Properties predicted by machine learning for known or invented materials (not calculations).

Crystal & Symmetry & Functional & Result \\
\hline
HfZrSn$_4$Se$_6$S$_6$ & C2/c, no. 15 & ML-r2SCAN+rVV10 & effective mass (holes) 0.88 m₀ \\
Hg2SiGeN4 & I-42m & ML-r²SCAN & rigidity modulus 68 GPa \\